| Crystal | Space group | Case | Method | Remark | Result |
|---|---|---|---|---|---|
| Al2CoSi2 | P-3m1, #164 | - | ML-DFT (r2SCAN) | - | predicted band gap 0.00 eV |
| amorphous W54H26Si17N3 at 2.414 g/cm³ | - | - | ML-r²SCAN+rVV10 | a learned potential made the glass | Young's modulus 232 GPa |
| amorphous Co37Mg23Sr23Si17 oxide | - | - | ML-hybrid DFT (HSE06) | a learned potential made the glass | predicted band gap including tail states 4.44 eV |
| cobalt-zirconium-iron-carbon glass (66 at.% Co, 19 at.% Zr, 8 at.% Fe and 7 at.% C) | - | - | ML-DFT (r2SCAN) | a learned potential made the glass; the modulus is about 15% above a fully relaxed glass's | Young's modulus 137 GPa |
| CuBaSi2P3 | P21/m, #11 | interstitial H, in the growth that favours it most | ML-r²SCAN with HSE06 band edges | further charges may be stable | E_form (EF at midgap) 1.23 eV |
| scandium disilicate (Sc2Si2O7) | C2/m, #12 | Mn at the Sc position | ML-hybrid DFT (HSE06) | further charges may be stable | acceptor level (-1/0) above Ev 2.85 eV |
| Ca2Zr | P63/mmc, #194 | (10-10) slab | ML-DFT (r2SCAN) | - | workfunction 2.85 eV |
| Ga2EuO4 | Ama2, #40 | - | ML-DFT (r2SCAN) | - | plasma frequency 0.69 eV |